ML-DFT-r2SCAN gives rhombohedral beryllium silicon nitride (R3m, rhombohedral) a cohesive energy of the solid of 5.76 eV per atom.